Rough figures, taken from calculations and perturbed at random.

The entry for interstitial H neighboring an O vacancy in MgO (Fm-3m, No. 225) (remark: the atom fills the vacancy; at or just beyond a band edge in HSE06) records the approximate PBE0 (+1/−1) charge transition level below the CBM as about 0.5 eV.
Using approximate hybrid DFT (HSE06), we find that the (−1/−2) charge transition level below the CBM for Hf on the Si site neighboring C on the Si site in beta-Si3N4 is about 2.07 eV.
The approximate hybrid DFT (HSE06) value of the (+1/0) charge transition level below the CBM for P on the Si site neighboring F on the O site in Si2N2O (Cmc21, No. 36) is 4.0 eV.
For O on N's site next to O on N's site in beta-Si3N4 (P63/m) (remark: the host may rearrange around O_N–O_N(-2)), we find the approximate hybrid DFT (HSE06) (0/−2) charge transition level below the CBM to be 1.91 eV.
We report the approximate hybrid DFT (HSE06) (0/−1) charge transition level below the CBM for La on the Zr site neighboring Ca on the Zr site in monoclinic ZrO2 (remark: the host may rearrange around Ca_Zr–La_Zr(0); the host may rearrange around Ca_Zr–La_Zr(-1)) as about 4.02 eV.
In approximate hybrid DFT (HSE06), the (+4/+2) charge transition level below the CBM associated with N on O's site next to Na on Zn's site in wurtzite ZnO (P63mc) (remark: N_O–Na_Zn(+4) may not be converged) is 2.4 eV.
With approximate hybrid DFT (HSE06), the (+2/+1) charge transition level below the CBM for an O vacancy neighboring Li on the Ga site in beta-Ga2O3 is 3.72 eV.
The table lists the approximate hybrid DFT (HSE06) (−1/−3) charge transition level below the CBM for B on Al's site next to interstitial N in wurtzite AlN (P63mc) (remark: the host may rearrange around B_Al–N_i(-3); B_Al–N_i(-3) may not be converged) as about 0.6 eV.
